Machine-learning estimates, not calculations

film of MoTe2 (0001) (P63/mmc) on InGaSb2 (100) (P-4m2) [zincblende (110)]; ML-r2SCAN+rVV10; work of separation: 0.3 J/m²
P-62m Yb3Si5(10-11) on P4/nmm ZrSiS(001); ML-r2SCAN+rVV10; work of separation: 1 J/m²
film of Pt6Si5 (001) (P21/m) on YPO4 (100) (I41/amd); ML-r2SCAN+rVV10 (remark: this method failed a lab check: work of separation); work of separation: 1 J/m²
Pbcn V2C(110) on Pm-3m LaZn(100); ML-r2SCAN+rVV10; work of separation: 3.5 J/m²
Ga(010) on Sc2Si2O7(110) (thortveitite structure); ML-r2SCAN+rVV10 (remark: this method failed a lab check: a work of adhesion's change between two substrates); work of separation: 0.5 J/m²
Pb(111) on TiSi(001) (FeB structure); ML-r2SCAN+rVV10 (remark: this method has passed no lab check, and failed one on pairs that react); work of separation: 1.4 J/m²
film of NiGe (001) (Pnma) on P (010) (Cmce); ML-r2SCAN+rVV10 (remark: this method failed a lab check: work of separation); work of separation: 0.8 J/m²
film of Tm (10-10) (P63/mmc) on BaMg2As2 (10-11) (P-3m1); ML-r2SCAN+rVV10 (remark: this method failed a lab check: work of separation); work of separation: 1.4 J/m²
film of Pd3B (001) (Pnma) on CoPt (001) (P4/mmm); ML-r2SCAN+rVV10; work of separation: 3.5 J/m²
film of Ni2Si (001) (Pnma) on VB2 (10-12) (P6/mmm); ML-r2SCAN+rVV10; work of separation: 4.4 J/m²
Pm-3m YMg(110) on Fm-3m Li3Sb(110); ML-r2SCAN+rVV10 (remark: this method failed a lab check: work of separation); work of separation: 1.3 J/m²
film of Cu2ZnGeSe4 (001) (I-42m) on BaWO4 (001) (I41/a); ML-r2SCAN+rVV10; work of separation: 0.6 J/m²